Approximate values from a learned model for possibly hypothetical materials (not simulated directly).

| crystal | theory | remark | work of separation W_sep [J/m2] |
|---|---|---|---|
| K2SO4(010) grown on CrSBr(001) | ML-r2SCAN+rVV10 | this method failed a lab check | 0.2 |
| Sr2Ta2O7(010) grown on V3S(101) | ML-r2SCAN+rVV10 | this method failed a lab check | 1.6 |
| trigonal SiO2(10-10) grown on BiNbO4(010) (Pbcn) | ML-r2SCAN+rVV10 | this method failed a lab check | 2.4 |
| P63/mmc SrIn2P2(10-12) on Fdd2 Y3Ge5(001) | ML-r2SCAN+rVV10 | this method failed a lab check | 1.4 |
| TlBiS2(0001) grown on InN(0001)B, coincidence cell 4 | ML-r2SCAN+rVV10 | this method failed a lab check | 0.9 |
| TaNi3(010) grown on MgGeP2(001) | ML-r2SCAN+rVV10 | this method failed a lab check | 3.6 |
| P6/mmm ThNi2(10-11) on Pnnm In4Te3(010) | ML-r2SCAN+rVV10 | this method failed a lab check | 1.5 |
| Pd7Se4(110) grown on Au(111), coincidence cell 3 | ML-r2SCAN+rVV10 | this method failed a lab check | 1.9 |
| Immm LiC(011) on Fd-3m Ge(100) | ML-r2SCAN+rVV10 | this method failed a lab check | 0.7 |
| MgF2(101) grown on MgBe2N2(10-11) | ML-r2SCAN+rVV10 | this method failed a lab check | 0.8 |
| GaP(110) grown on LiGa(100) | ML-r2SCAN+rVV10 | this method failed a lab check | 1.2 |
| Cr2AlC(0001) grown on MnAs(10-11), coincidence cell 3 | ML-r2SCAN+rVV10 | this method failed a lab check | 3.4 |
| F-43m DyNiSb(110) on P4/mmm K2PdCl4(001) | ML-r2SCAN+rVV10 | this method failed a lab check | 0.8 |
| Hf2Ge(112) grown on Ti2AlN(0001) | ML-r2SCAN+rVV10 | this method failed a lab check | 3.9 |
| C2/m TiO(20-1) on P4/nmm CaHCl(001) | ML-r2SCAN+rVV10 | this method failed a lab check | 0.5 |
| IrO2(110) grown on Al4CO4(010) | ML-r2SCAN+rVV10 | this method failed a lab check | 1.9 |